# Properties predicted by machine learning for possibly hypothetical materials (not calculations)

ML-HSE06 run on SO2F2 (sulfuryl fluoride) (P4/mmm, #123) finished: predicted E_gap = 8.09 eV